Ge1 Mg1 S2 in R-3m, rhombohedral
functional: ML-HSE06, on the structure from r²SCAN+rVV10
ε∞ (HSE06): 9.3

Mo1 Os1 P7 Si1 in P-1, triclinic
functional: ML-r²SCAN
r2SCAN electronic dielectric constant: 16.7

cesium lead iodide dibromide in Pnma, orthorhombic
functional: ML-r²SCAN
ε_inf: 4.25

wurtzite-stannite Ag2ZnSiS4
functional: ML-r²SCAN
r2SCAN electronic dielectric constant: 5.78

As1 F32 Ge7 in I-43m, cubic
functional: ML-HSE06, on the structure from r²SCAN
ε∞ (HSE06): 1.95

Cu2SiO3 in P212121
functional: ML-HSE
ε_inf: 3.87

Li1 N1 Sr1 in P42/mmc, tetragonal
functional: ML-HSE
ε_inf: 5.31

H7C8N3O in P1, triclinic
functional: ML-r²SCAN
ε_inf: 2.94

K4BaNa2SnP2O11 in R3
functional: ML-HSE
ε_inf: 2.54

As1 S6 Sb2 Si1 in P4/nmm, tetragonal
functional: ML-r²SCAN
r2SCAN electronic dielectric constant: 8.5

As2 Bi4 S9 in P-1, triclinic
functional: ML-r²SCAN
r2SCAN electronic dielectric constant: 9.1

Bi1 Sc1 Te3 in Pnma, orthorhombic
functional: ML-r²SCAN and r²SCAN+rVV10
ε_inf: 12.9

dicalcium stannate in Pbca, orthorhombic
functional: ML-r²SCANh
ε_inf: 3.47

Na3Ag3Cr2O6F6 in R-3
functional: ML-r²SCAN
r2SCAN electronic dielectric constant: 4.15

Ag1 S10 Sc5 in I-4, tetragonal
functional: ML-HSE
ε_inf: 8.8

Al1 La2 N5 W1 in P1, triclinic
functional: ML-HSE
ε_inf: 6.60

C22H24O2 in P-1, triclinic
functional: ML-HSE
ε_inf: 2.84

Ge4 O9 Sr1 in P321, trigonal
functional: ML-HSE
ε_inf: 3.10

Cd1 Ge1 Te4 Tl2 in I-42m, tetragonal
functional: ML-r²SCAN and r²SCAN+rVV10
ε_inf: 11.8

Ca5Hf3Be2In6O22 in P21/m
functional: ML-r²SCAN
ε_inf: 3.96

As1 N4 P3 Th6 in C2/m, monoclinic
functional: ML-r²SCAN
r2SCAN electronic dielectric constant: 11.7

B6 O18 Pt1 Sr7 in R-3, rhombohedral
functional: ML-HSE
ε_inf: 3.09

Be2 Ge1 P4 Sn1 in I-4, tetragonal
functional: ML-r²SCAN
r2SCAN electronic dielectric constant: 9.8

H3 O8 Rb2 Te1 V1 in Pc, monoclinic
functional: ML-r²SCAN
ε_inf: 2.96

Ra1 Se3 Sn1 in Pnma, orthorhombic
functional: ML-r²SCAN
r2SCAN electronic dielectric constant: 8.3

Cu4 In1 Li1 O8 in F-43m, cubic
functional: ML-HSE
ε_inf: 7.24

Cd2 Ga1 In1 O10 Pa1 Sb1 in C2/c, monoclinic
functional: ML-r²SCAN
r2SCAN electronic dielectric constant: 4.41

Ba3 In2 P4 in C2/c, monoclinic
functional: ML-r²SCAN
ε_inf: 8.3

Ge1 Ni1 O6 Y2 in P21/c, monoclinic
functional: ML-HSE
ε_inf: 4.12

Br1 O7 V1 Zn2 in Pc, monoclinic
functional: ML-r²SCAN
ε_inf: 3.92

Hf7 Mo1 O32 Zn16 in P21, monoclinic
functional: ML-HSE
ε_inf: 3.93

Ag1 Ba1 Gd1 S3 in Cmcm, orthorhombic
functional: ML-r²SCAN and r²SCAN+rVV10
ε_inf: 5.97